# Predictions of a model fitted to DFT for materials that may not exist

With ML-DFT (r2SCAN), we obtain for the (010) surface of bismuth aluminum oxide (BiAlO₃) (space group Pcca, orthorhombic) an E_vac − E_VBM of 4.94 eV.

With ML-DFT (r2SCAN), we obtain for magnesium cadmium telluride (Mg₃CdTe₄) (space group P4̄3m, cubic) a hole eff. mass of 0.95 m_0.

Calculations on Ta7Ag21GeTe21Se7S (space group Pm) (at 300 K) with ML-DFT (r2SCAN) yield a κ_L (isotopically pure) of 0.66 W/m-K.

Calculations on the TiSi₂(111) [Fddd]/CaTiO₃(010) [Pnma] contact with ML-r2SCAN+rVV10 with HSE06 band edges (remark: this method failed a lab check) yield a barrier height Φ_Bn of 0.39 eV.

With ML-r2SCAN+U, we obtain for CsGeCrF₆ (space group P312, trigonal) a m_e* of 14.2 m_0.

Calculations on the Y-Ir-Pd-In compound Y₃Ir₂PdIn₃ (space group P6̄2m, hexagonal) with ML-DFT (r2SCAN) yield a modulus of elasticity in shear of 35.3 GPa.

Calculations on interstitial tellurium (Teᵢ) diffusion in HoSbTe₃ (space group R3m, rhombohedral) (path: the easiest) with ML-HSE06 on a learned potential's paths yield a migration barrier of 0.26 eV.

Calculations on Tl₃Ir on top of a-Al₂O₃, interfacial oxygen 4.5 nm⁻² with ML-DFT (r2SCAN) (remark: a learned potential made the glass; this method failed a lab check) yield an effective work function of 4.72 eV.